Surrogate-model predictions

With ML-r²SCAN+rVV10, we obtain for orthorhombic NiSi(001) deposited on tetragonal Fe2B(001) a work of separation of 3.91 J/m2.
Calculations on R-3m Pt3Te4(0001) on P42/nmc Nb4O5(201) with ML-r²SCAN+rVV10 yield a work of separation of 1.15 J/m2.
With ML-r²SCAN+rVV10, we obtain for cubic Cu3Au(111) deposited on hexagonal HfB2(0001) a work of separation of 4.33 J/m2.
Calculations on orthorhombic V3B4(110) deposited on hexagonal BN(0001) with ML-r²SCAN+rVV10 (remark: this method failed a lab check: work of separation) yield a work of separation of 0.78 J/m2.
With ML-r²SCAN+rVV10, we obtain for hexagonal YCo5(0001) deposited on cubic Ni(100) a work of separation of 4.22 J/m2.
With ML-r²SCAN+rVV10, we obtain for tetragonal RuO2(100) deposited on cubic SrHg(110) a work of separation of 2.61 J/m2.
Calculations on hexagonal CuS(0001) deposited on rhombohedral Bi2Te2Se(0001) with ML-r²SCAN+rVV10 (remark: this method failed a lab check: work of separation) yield a work of separation of 0.61 J/m2.
With ML-r²SCAN+rVV10, we obtain for Im-3m V(100) on Fm-3m NaF(100) (remark: this method failed a lab check: work of separation) a work of separation of 0.36 J/m2.
With ML-r²SCAN+rVV10, we obtain for tetragonal TiAlN2(001) [rock salt (100)] deposited on tetragonal TiAl3(001) a work of separation of 2.77 J/m2.
With ML-r²SCAN+rVV10, we obtain for cubic LuMg(110) deposited on tetragonal HfSiO4(101) (remark: this method failed a lab check: work of separation) a work of separation of 2.21 J/m2.
With ML-r²SCAN+rVV10, we obtain for R-3m Ti5Al2C3(0001) on P63mc PbI2(0001) (remark: this method failed a lab check: work of separation) a work of separation of 1.46 J/m2.
Calculations on I41/amd Sn(110) on P21/m V2O5(001) with ML-r²SCAN+rVV10 (remark: this method failed a lab check: work of separation) yield a work of separation of 0.99 J/m2.
Calculations on tetragonal SnO2(110) deposited on tetragonal Ga2AsP(100) [zincblende (110)] with ML-r²SCAN+rVV10 yield a work of separation of 1.44 J/m2.
Calculations on W(110) (Im-3m) deposited on tetragonal Sr2ZnN2(001) with ML-r²SCAN+rVV10 (remark: this method failed a lab check: work of separation) yield a work of separation of 1.1 J/m2.
Calculations on cubic LuS(100) deposited on tetragonal Ba3TiS5(001) with ML-r²SCAN+rVV10 (remark: this method failed a lab check: work of separation) yield a work of separation of 0.73 J/m2.
With ML-r²SCAN+rVV10, we obtain for Ca(001) bonded to Ti-ended Ti2AlN(0001) (211 MAX structure) (remark: this method has passed no lab check, and failed one on pairs that react) a work of separation of 2.25 J/m2.